crystal, symmetry, theory, result
FeIr2Rh6, "C2/m, no. 12", ML-r²SCAN, volume-normalised absorption cross-section of a small spherical particle in water over 400–700 nm 7.1 μm²/μm³
Pt3In, "Pm-3m, no. 221", ML-r²SCAN, S-wave velocity VS 2.0 km/s
Fe3NiNb12, "Pmmm, no. 47", ML-r²SCAN, max. atomic-sphere spin moment ms 2.4 Bohr magnetons
Sc2Te4O11, "C2/c, no. 15", ML-r2SCAN shifted to the HSE06 gap, long-wavelength refractive index 2.1